These calculated values have been blurred a little, so none is exact.

Our approximate r2SCAN estimate of the association energy (isolated defects minus complex) for C_{O}[6+] + Y_{Zr}[-] → (C_{O}-Y_{Zr})[5+] for a defect pair of C substituting for O and Y substituting for Zr (CO–YZr) in monoclinic zirconia (P2_1/c, #14) (remark: C_O–Y_Zr(+5) may not be converged; C_O(+6) may not be converged) is 1.28 eV.
With approximate HSE06, the 3D migration barrier for Ar migration by the interstitial mechanism in Y2O3 (Ia-3, bixbyite, charge 0) is about 1.5 eV.
Based on approximate HSE06 (Ansatz, on a learned potential's structure, coarse mesh), the segregation energy per defect for the Σ9(221) Cu GB co-doped with C at interstitial positions 1 and 3 and with O and S replacing Cu at the loose and tight sites, respectively is estimated at about -0.56 eV.
The approximate r²SCAN+rVV10 with HSE06 band edges number for the VBM of the bottom layer relative to the top layer of monolayer ZrNI stacked on monolayer ZrNCl (remark: this method failed a lab check: barrier for holes) is -2.1 eV.
For As replacing Ge or Si at the interface between Si0.5Ge0.5 and the Si(111) substrate (1.95×10¹⁴ cm⁻²) (remark: the alloy is an ordered stand-in), the approximate r2SCAN bulk-to-interface segregation energy ΔE_seg (Si0.5Ge0.5 bulk reference) is -0.07 eV.
Note that the approximate r²SCAN+rVV10 with HSE06 band edges CBM of the top layer relative to the bottom layer for monolayer WSi2N4 stacked on monolayer SnSe is -0.09 eV.
Estimated association energy (isolated defects minus complex) for Al_{Y}[0] + N_{O}[2+] → (Al_{Y}-N_{O})[2+] for a defect pair of Al substituting for Y and N substituting for O (AlY–NO) in cubic yttrium oxide (approximate HSE06): about 1.9 eV.
We consider P for Si in the film (site 5, with 5 Ti and 3 Si as neighbours) at a contact of amorphous Ti0.50Si0.50 on Si, sample 1, for which the approximate r²SCAN (VASP, unrelaxed) E_seg relative to the bulk is about -0.8 eV.
The approximate r2SCAN functional places the segregation energy at the most favorable site for beryllium in tantalum at 650 K at about -2.9 eV.
The approximate HSE06 prediction for the association energy (isolated defects minus complex) for In_{Zn}[+] + H_{i}[+] → (In_{Zn}-H_{i})[2+] of a defect pair of In substituting for Zn and H in an interstitial position (In_{Zn}–H_{i}) in zincite (zinc oxide) is about -0.56 eV.
Property: CBM of the top layer relative to the bottom layer; system: monolayer In2Se3-oct stacked on monolayer GeI2; approximate r²SCAN+rVV10 with HSE06 band edges value: about -1.38 eV.
Question: For monolayer CaI2 stacked on monolayer PtS2 (remark: this method failed a lab check: barrier for holes), what is the VBM of the bottom layer relative to the top layer in approximate r²SCAN+rVV10 with HSE06 band edges? Answer: about -0.12 eV.
When B diffusing interstitially in rhombohedral lanthanum aluminate (q=+3) is treated with approximate HSE06, the migration barrier within the (0 0 1) plane is about 1.56 eV.
Q: What is the approximate r²SCAN (Ansatz, on a learned potential's structure, grain ang: 15, mesh ang: 45, relaxed ang: 11) segregation energy per defect for a Σ9(221) grain boundary in Ir with its roomy atom taken out? A: -1.28 eV.
The approximate HSE06 transition level ε(+/0) measured down from the CBM for a defect pair of Cu substituting for Zn and In substituting for Zn (CuZn–InZn) in wurtzite zinc oxide is 0.43 eV.
The approximate r2SCAN prediction for the energy of the highest saddle point for an impurity jump of vacancy-mediated P diffusion on the As sublattice in zinc-blende boron arsenide (q=-1, unpaired electrons: 2) (remark: In r2SCAN the search met a form with two or more host atoms on other elements' sites, 4.1 eV under the path's top) is 6.2 eV.
In the case of a defect pair of Sc substituting for Hf and H in an interstitial position (Sc_{Hf}–H_{i}) in baddeleyite-type hafnium oxide, the association energy (isolated defects minus complex) for Fermi energy at mid-gap from approximate HSE06 is about 0.65 eV.
